Compound; Space group; Theory; Strongest infrared line [cm-1]
Sr2MnH6; Fm-3m, no. 225; ML-r2SCAN; 1161
FrCs2Li3H12N6; P6_3mc, no. 186; ML-r2SCAN; 617